Crystal, Space group, Case, Method, Remark, Result
tetragonal GaZn2AgSe4, I-42m, "paired Ga-on-Ag and Ag-on-Ga antisites, charge: 0", ML-DFT-r2SCAN, -, energy cost of swapping two nearby atoms 0.96 eV
amorphous Si25Ga8.7Ge1O65.2, -, -, ML-r²SCAN with HSE06's shift, a learned potential made the glass; this method failed a lab check, predicted optical band gap (Tauc) 5.23 eV